IrTe2/ML MoSSe (S side down) junction; ML-r²SCAN+rVV10; ideal work of separation (unrelaxed): 0.32 J m⁻²
monolayer MoTe2 on Al(111); ML-r²SCAN+rVV10; ideal work of separation (unrelaxed): 0.43 J m⁻²